In place of calculations or measurements, all entries below give a machine-learned model's estimate of what the named method would yield. Some random noise has been added.

If you need the work of adhesion (energy per area to part the interface into relaxed surfaces, leaving the impurity where the energy is lower) for Ta (110) on Mn5Si3-type Ti5Si3 (10-10) with O at a dose of 9.2e14 cm^-2 trapped beneath the film (remark: this method has passed no lab check, and failed one on pairs that react), ML-estimated r2SCAN+rVV10 gives 2.89 J/m².
Density functional theory with ML-estimated r2SCAN+rVV10 puts the relaxed work of separation for a layer of CoAl (110) on a substrate of TiO2 (101) (rutile type) with an amount of Ti equivalent to 1/4 ML sandwiched between them (remark: this method failed a lab check: a work of adhesion's change between two substrates) at 2.32 J/m².
The entry for HfO2 (101) (tetragonal zirconia type) coated with Nb (110), with 8.9e14 O atoms per square centimetre at the boundary (remark: not checked against measurements) records the ML-estimated r2SCAN relaxed work of separation as 1.33 J/m².
ML-estimated r2SCAN | Pd (111)/C-terminated tungsten carbide-type WC (0001) with 5.7e14 C atoms per square centimetre between film and substrate (remark: not checked against measurements) | interfacial work of separation (both surfaces relaxed, impurity retained by the one that binds it more strongly) | about 2.1 J/m²
We report the ML-estimated r2SCAN impurity-modified work of separation for Pd (111) deposited over 0.60 ML of B on wolframite-type ZnWO4 (010) (remark: not checked against measurements) as 0.89 J/m².
For a system consisting of an overlayer of CoAl (110) on TaN (11-20) (ε-TaN type) with Cl at a dose of 1.4e15 cm^-2 at the buried interface (remark: this method has passed no lab check, and failed one on pairs that react), the ML-estimated r2SCAN+rVV10 work of separation (relaxed separated slabs minus the joined interface, per unit area, with the impurity on its preferred side) is 1.5 J/m².
Here the film-substrate work of separation (including relaxation, with the impurity remaining on the surface where it is more stable) for the Sn (100)/fluorite-type CaF2 (111) stack with 11.4 Mn atoms per square nanometre between the layers (remark: this method failed a lab check: a work of adhesion's change between two substrates) is given by ML-estimated r2SCAN+rVV10 as about 0.5 J/m².
The ML-estimated r2SCAN+rVV10 functional places the relaxed film-substrate work of separation for Ir (111) deposited over H at 0.38 monolayer coverage on scheelite-type CaWO4 (001) (remark: this method failed a lab check: a work of adhesion's change between two substrates) at 0.55 J/m².
In ML-estimated r2SCAN+rVV10, the relaxed work of separation (impurity left on the energetically preferred surface) associated with Sr (001) on orthorhombic perovskite-type LaScO3 (100) with Cr impurities at 1.2e15 cm⁻² where the two meet (remark: this method failed a lab check: a work of adhesion's change between two substrates) is 1.4 J/m².
The predicted relaxed work of separation (cost per unit area of detaching the film, with the impurity on the more favourable face) for Ga (010) on Ta-terminated TaN (10-11) (tungsten carbide type) with B at 8.2 atoms per nm² between them (remark: this method has passed no lab check, and failed one on pairs that react), using ML-estimated r2SCAN+rVV10, is about 2.8 J/m².
The ML-estimated r2SCAN functional places the relaxed adhesion energy (work per area to split the interface, minimized over which surface keeps the impurity) for In (101) on molybdenum disilicide-type WSi2 (001) with N impurities at 9.7e14 cm⁻² trapped beneath the film (remark: not checked against measurements) at 0.5 J/m².
Property: separation energy per unit area (after relaxation, impurity kept on the side that minimizes the energy); system: Bi (0001) on Ti-terminated aluminium diboride-type TiB2 (0001) with an amount of N equivalent to 0.57 ML where the two meet (remark: not checked against measurements); ML-estimated r2SCAN value: 1.21 J/m².
Result for the Cu (111)/ilmenite-type ZnTiO3 (0001) junction incorporating 1.5 F atoms per square nanometre (remark: this method failed a lab check: a work of adhesion's change between two substrates), ML-estimated r2SCAN+rVV10 level, relaxed work of separation: 1.32 J/m².
